crystal & theory & remark & electron barrier [eV] \\
\hline
Ca$_5$Si$_3$/AlN (10$\bar{1}$0) metal-semiconductor junction & ML-r2SCAN with HSE06 band edges & this method failed a lab check & 2.50 \\
VRh$_3$/BeTe (001) metal-semiconductor junction & ML-r2SCAN with HSE06 band edges & this method failed a lab check & 2.21 \\
TiCu/ZnO (000$\bar{1}$) metal-semiconductor junction & ML-r2SCAN with HSE06 band edges & this method failed a lab check & -0.02 \\
VP$_4$/AlGaN$_2$ (0001) metal-semiconductor junction & ML-r2SCAN with HSE06 band edges & this method failed a lab check & 1.38 \\
PdBi2 on 6H-SiC(000-1) & ML-r2SCAN with HSE06 band edges & this method failed a lab check & 1.09 \\
Ni3B on 6H-SiC(000-1) & ML-r2SCAN with HSE06 band edges & this method failed a lab check & 1.07 \\
TiGa$_3$/SiGe (110) metal-semiconductor junction & ML-r2SCAN with HSE06 band edges & this method failed a lab check & 0.63 \\
YSn$_3$/ZnO (10$\bar{1}$0) metal-semiconductor junction & ML-r2SCAN with HSE06 band edges & this method failed a lab check & -0.23 \\
ZrNi on Si(110), with segregated As & ML-r2SCAN with HSE06 band edges & this method failed a lab check & 0.32 \\
TiNi$_2$Ga/In$_2$AsP (001) metal-semiconductor junction & ML-r2SCAN with HSE06 band edges & this method failed a lab check & -0.15 \\
TaC on AlGaSb2(001) & ML-r2SCAN with HSE06 band edges & this method failed a lab check & 0.43 \\
NbCrN/AlN (10$\bar{1}$0) metal-semiconductor junction & ML-r2SCAN with HSE06 band edges & this method failed a lab check & 2.77 \\
RhSn2 on AlGaN2(0001) & ML-r2SCAN with HSE06 band edges & this method failed a lab check & 1.52 \\
Hf5Si3 on ZnS(110) & ML-r2SCAN with HSE06 band edges & this method failed a lab check & 1.01 \\
V3Rh on 6H-SiC(000-1) & ML-r2SCAN with HSE06 band edges & this method failed a lab check & 1.21 \\
Y$_2$C/GaN (000$\bar{1}$) metal-semiconductor junction & ML-r2SCAN with HSE06 band edges & this method failed a lab check & 0.37 \\
NiB on Si(001), with segregated Ga & ML-r2SCAN with HSE06 band edges & this method failed a lab check & 0.58 \\
IrO$_2$/AlGaSb$_2$ (001) metal-semiconductor junction & ML-r2SCAN with HSE06 band edges & this method failed a lab check & 0.80 \\
AuAl$_2$/6H-SiC (000$\bar{1}$) metal-semiconductor junction & ML-r2SCAN with HSE06 band edges & this method failed a lab check & 2.07 \\
Hf$_2$Cu/4H-SiC (000$\bar{1}$) metal-semiconductor junction & ML-r2SCAN with HSE06 band edges & this method failed a lab check & 1.00 \\
FeB4 on Cd2SeTe(001) & ML-r2SCAN with HSE06 band edges & this method failed a lab check & 0.01 \\
Hf$_5$Ge$_3$/ZnO (000$\bar{1}$) metal-semiconductor junction & ML-r2SCAN with HSE06 band edges & this method failed a lab check & 0.10 \\
Y$_5$Sn$_3$/Ge (001) metal-semiconductor junction & ML-r2SCAN with HSE06 band edges & this method failed a lab check & 0.30 \\
Nb3Sb on AlAs(001) & ML-r2SCAN with HSE06 band edges & this method failed a lab check & 0.83 \\